Estimates for ideal, clean interfaces

Formula & Theory & Remark & Ideal work of separation [J m-2] \\
\hline
Ir(111)/WO$_{2}$(100) & estimated r²SCAN+rVV10 & this method has passed no lab check, and failed one on pairs that react & 2.04 \\
Ti(10$\bar{1}$0) [P6$_{3}$/mmc] deposited on Au(100) [Fm$\bar{3}$m] & estimated r²SCAN+rVV10 & - & 4.18 \\
VB$_{2}$(10$\bar{1}$1) [P6/mmm] deposited on GeSe(100) [Pnma] & estimated r²SCAN+rVV10 & this method failed a lab check: work of separation & 0.88 \\
NiSi(111) [Pnma] deposited on SrGa$_{4}$(112) [I4/mmm] & estimated r²SCAN+rVV10 & - & 2.26 \\
Fm-3m CaF2(110) on P-3m1 CaZn2P2(0001) & estimated r²SCAN+rVV10 & - & 0.52 \\
ScPt$_{3}$(100) [Pm$\bar{3}$m] deposited on CaSnO$_{3}$(10$\bar{1}$4) [R$\bar{3}$] & estimated r²SCAN+rVV10 & this method failed a lab check: work of separation & 2.17 \\
Zr$_{3}$AlN(021) [Cmcm] deposited on Zr$_{9}$S$_{2}$(101) [I4$_{1}$/amd] & estimated r²SCAN+rVV10 & - & 3.84 \\
Ni(110) [Fm$\bar{3}$m] deposited on Pt(100) [Fm$\bar{3}$m] & estimated r²SCAN+rVV10 & - & 4.44 \\